Surrogate-model predictions for known or invented materials (not first-principles results).

crystal & theory & remark & formation energy E_f [eV/atom] \\
\hline
amorphous Si59Na22Ba19 oxide & ML-r2SCAN+rVV10 & a learned potential made the glass & -2.96 \\
melt-quenched amorphous Ge₁₃As₁₉Se₆₈ (at.%) & ML-r2SCAN+rVV10 & a learned potential made the glass & -0.09 \\
melt-quenched amorphous In₂O₃–Ga₂O₃–Al₂O₃–SnO₂ (53.3 mol% In₂O₃, 22.4 mol% Ga₂O₃, 11.2 mol% Al₂O₃, 13.1 mol% SnO₂) & ML-r2SCAN+rVV10 & a learned potential made the glass & -2.00 \\
amorphous Ta56Zr38Sr6 oxide & ML-r2SCAN+rVV10 & a learned potential made the glass & -3.29 \\
melt-quenched amorphous Ga₂O₃–ZrO₂ (96.1 mol% Ga₂O₃, 3.9 mol% ZrO₂) & ML-r2SCAN+rVV10 & a learned potential made the glass & -2.04 \\
a-Co₇₉Hf₉B₁₂ (at.%) & ML-DFT-r2SCAN & a learned potential made the glass & -0.01 \\
amorphous Ta70Bi30 oxide & ML-r2SCAN+rVV10 & a learned potential made the glass & -2.65 \\
melt-quenched amorphous Ta₂O₅–TiO₂–SiO₂–HfO₂ (32.5 mol% Ta₂O₅, 41.1 mol% TiO₂, 18.5 mol% SiO₂, 7.9 mol% HfO₂) & ML-r2SCAN+rVV10 & a learned potential made the glass & -3.12 \\
melt-quenched amorphous Ge₈Sb₄₂Se₅₀ (at.%) & ML-r2SCAN+rVV10 & a learned potential made the glass & -0.12 \\
melt-quenched amorphous Al₃₁In₉Se₆₀ (at.%) & ML-r2SCAN+rVV10 & a learned potential made the glass & -0.87 \\
amorphous Se52Si48 oxide & ML-r2SCAN+rVV10 & a learned potential made the glass & -1.94 \\
amorphous Co86B11Zr3 & ML-DFT-r2SCAN & a learned potential made the glass & 0.05 \\
melt-quenched amorphous HfO₂–Ta₂O₅–SiO₂ (59.8 mol% HfO₂, 14.9 mol% Ta₂O₅, 25.3 mol% SiO₂) & ML-r2SCAN+rVV10 & a learned potential made the glass & -3.34 \\
amorphous Hf52Zr27Al21 oxide & ML-r2SCAN+rVV10 & a learned potential made the glass & -3.62 \\
melt-quenched amorphous SnO₂–ZnO–Al₂O₃–Ga₂O₃ (77 mol% SnO₂, 16 mol% ZnO, 4.3 mol% Al₂O₃, 2.7 mol% Ga₂O₃) & ML-r2SCAN+rVV10 & a learned potential made the glass & -1.84 \\
melt-quenched amorphous HfO₂–Al₂O₃–Nb₂O₅–In₂O₃ (60.1 mol% HfO₂, 20.3 mol% Al₂O₃, 15.4 mol% Nb₂O₅, 4.2 mol% In₂O₃) & ML-r2SCAN+rVV10 & a learned potential made the glass & -3.29 \\
melt-quenched amorphous Y₂O₃–GeO₂–La₂O₃ (57.8 mol% Y₂O₃, 27.6 mol% GeO₂, 14.7 mol% La₂O₃) & ML-r2SCAN+rVV10 & a learned potential made the glass & -3.49 \\
melt-quenched amorphous W₃₄Zr₁₅Si₅₁ (at.%) & ML-DFT-r2SCAN & a learned potential made the glass & -0.14 \\
melt-quenched amorphous ZrO₁.₃₆N₀.₄₃ & ML-r2SCAN+rVV10 & a learned potential made the glass & -3.15 \\
melt-quenched amorphous TeO₂–ZrO₂–HfO₂ (37 mol% TeO₂, 31 mol% ZrO₂, 32 mol% HfO₂) & ML-r2SCAN+rVV10 & a learned potential made the glass & -2.70 \\
a-W₅₀Ti₇Ni₆B₃₇ (at.%) & ML-DFT-r2SCAN & a learned potential made the glass & -0.04 \\
melt-quenched amorphous Y₂₉Te₇₁ (at.%) & ML-r2SCAN+rVV10 & a learned potential made the glass & -0.81 \\
melt-quenched amorphous Al₀.₅₉Si₀.₂₂Zr₀.₁₉O₀.₂₄N₀.₉₇ & ML-r2SCAN+rVV10 & a learned potential made the glass & -1.70 \\
amorphous Si80Fe20 oxynitride with 69% N & ML-r2SCAN+rVV10 & a learned potential made the glass & -1.48 \\
melt-quenched amorphous W₈₃Sc₈N₉ (at.%, mass density 2.609 g cm⁻³) & ML-r2SCAN+rVV10 & a learned potential made the glass & 0.45 \\
melt-quenched amorphous Ga₂₄Sb₃₆Se₄₀ (at.%) & ML-r2SCAN+rVV10 & a learned potential made the glass & -0.29 \\
amorphous Ti52Si48 at 1.864 g/cm³ & ML-r2SCAN+rVV10 & a learned potential made the glass & -0.41 \\
amorphous Si49B24Li14Ga13 oxide & ML-r2SCAN+rVV10 & a learned potential made the glass & -2.68 \\
melt-quenched amorphous Zr₂₅Se₃₅S₄₀ (at.%) & ML-r2SCAN+rVV10 & a learned potential made the glass & -1.02 \\
amorphous Sb27Ge24Ag21Se28 & ML-r2SCAN+rVV10 & a learned potential made the glass & 0.01 \\
melt-quenched amorphous La₂O₃–Ta₂O₅–BaO (54.6 mol% La₂O₃, 30.6 mol% Ta₂O₅, 14.8 mol% BaO) & ML-r2SCAN+rVV10 & a learned potential made the glass & -3.53 \\
melt-quenched amorphous H₁₃N₆Si₈₁ (mass density 2.151 g cm⁻³) & ML-r2SCAN+rVV10 & a learned potential made the glass & 0.15 \\